At the ML-r²SCAN+rVV10 level, R-3c InF3(01-12) covered by P3_221 SiO2(10-10), coincidence cell 2 (remark: this method failed a lab check) shows a work of separation of 2.90 J/m². At the ML-r²SCAN+rVV10 level, Fd-3m Si(100) covered by C2/m TiO(001), coincidence cell 3 (remark: this method failed a lab check) shows a work of separation of 2.26 J/m². According to ML-r²SCAN+rVV10, P63/mmc Ti(0001) on Pm-3m Cu3Au(100) (remark: this method failed a lab check) has a work of separation of 4.37 J/m². At the ML-r²SCAN+rVV10 level, P4/nmm SrHBr(001) covered by Fm-3m Ag(111) (remark: this method failed a lab check) shows a work of separation of 0.38 J/m². According to ML-r²SCAN+rVV10, F-43m ZnSe(111)A covered by P-62m CaAgP(10-10), coincidence cell 2 (remark: this method failed a lab check) has a work of separation of 1.24 J/m². According to ML-r²SCAN+rVV10, Fm-3m SrF2(111) on R-3m RbHoSe2(0001), fit 2 (remark: this method failed a lab check) has a work of separation of 0.16 J/m². According to ML-r²SCAN+rVV10, Fm-3m KCl(100) on Fm-3m NaI(100) (remark: this method failed a lab check) has a work of separation of 0.24 J/m². According to ML-r²SCAN+rVV10, C2/m CuAl(001) on R-3m Cs2O(0001) (remark: this method failed a lab check) has a work of separation of 0.54 J/m². At the ML-r²SCAN+rVV10 level, Fm-3m LiI(110) on I4/mmm SnF4(001) (remark: this method failed a lab check) shows a work of separation of 0.33 J/m². According to ML-r²SCAN+rVV10, Fm-3m RbBr(100) on P-3m1 Pr2O2S(0001), fit 4 (remark: this method failed a lab check) has a work of separation of 0.29 J/m². At the ML-r²SCAN+rVV10 level, F-43m GaAs(110) on P4/mmm FePt(001) (remark: this method failed a lab check) shows a work of separation of 2.55 J/m². According to ML-r²SCAN+rVV10, C2/m Ga4GeO8(001) covered by P6/mmm Li3N(10-10) (remark: this method failed a lab check) has a work of separation of 1.77 J/m². At the ML-r²SCAN+rVV10 level, Fm-3m SrF2(111) covered by Pm-3m MgPd(110), coincidence cell 3 (remark: this method failed a lab check) shows a work of separation of 0.59 J/m². At the ML-r²SCAN+rVV10 level, Fm-3m Pd(100) covered by P4_2/mnm RuO2(100) (remark: this method failed a lab check) shows a work of separation of 2.03 J/m². At the ML-r²SCAN+rVV10 level, R-3m CsICl2(01-12) covered by Pbcn Mo2C(010) (remark: this method failed a lab check) shows a work of separation of 1.94 J/m². According to ML-r²SCAN+rVV10, I-42d CuInS2(110) covered by Im-3m Mo(110) (remark: this method failed a lab check) has a work of separation of 2.53 J/m². According to ML-r²SCAN+rVV10, P6_3mc ZnO(10-10) covered by Pmmn RuB2(001) (remark: this method failed a lab check) has a work of separation of 2.06 J/m². At the ML-r²SCAN+rVV10 level, P-1 In4Sn3O12(01-1) covered by Fm-3m NaBr(100) (remark: this method failed a lab check) shows a work of separation of 0.62 J/m². According to ML-r²SCAN+rVV10, P63/mmc AlTi4N3(0001) on Fm-3m CeO2(111) (remark: this method failed a lab check) has a work of separation of 3.65 J/m². According to ML-r²SCAN+rVV10, Pa-3 PtP2(110) on Fd-3m Si(100) (remark: this method failed a lab check) has a work of separation of 2.35 J/m². According to ML-r²SCAN+rVV10, Pnma IrGe(011) on P63/mmc Nd(0001) (remark: this method failed a lab check) has a work of separation of 3.47 J/m². According to ML-r²SCAN+rVV10, I-42m Cu2HgSiTe4(103) covered by Cmc2_1 ZrGeTe4(010) (remark: this method failed a lab check) has a work of separation of 0.29 J/m². At the ML-r²SCAN+rVV10 level, P-3m1 La2O2Se(0001) covered by Pnma Sb2S3(100) (remark: this method failed a lab check) shows a work of separation of 0.44 J/m². At the ML-r²SCAN+rVV10 level, Ccce AuSn4(010) covered by Fm-3m CaS(100) (remark: this method failed a lab check) shows a work of separation of 0.54 J/m². According to ML-r²SCAN+rVV10, P6/mmm BaAg5(10-10) covered by P4_2/mnm ZnF2(100) (remark: this method failed a lab check) has a work of separation of 1.25 J/m². At the ML-r²SCAN+rVV10 level, R-3m B6As(01-12) covered by Fm-3m CsH(100) (remark: this method failed a lab check) shows a work of separation of 0.72 J/m². According to ML-r²SCAN+rVV10, P-62m Pd2Si(10-10) on Cmcm BaZnOS(010) (remark: this method failed a lab check) has a work of separation of 0.95 J/m². At the ML-r²SCAN+rVV10 level, P4/mmm FePt(001) covered by C2/m Ni3Sn4(100) (remark: this method failed a lab check) shows a work of separation of 3.64 J/m². According to ML-r²SCAN+rVV10, P213 PtAl(100) on Ibam Ba2ZnAs2(010) (remark: this method failed a lab check) has a work of separation of 1.21 J/m². According to ML-r²SCAN+rVV10, Fm-3m Au(110) covered by P-6m2 ZrTe(10-10), coincidence cell 4 (remark: this method failed a lab check) has a work of separation of 1.10 J/m². According to ML-r²SCAN+rVV10, R-3m NaErS2(0001) on Pnma YF3(101) (remark: this method failed a lab check) has a work of separation of 0.53 J/m². According to ML-r²SCAN+rVV10, Fm-3m Li2O(111) on P-62m Pt2Ge(10-10) (remark: this method failed a lab check) has a work of separation of 1.19 J/m².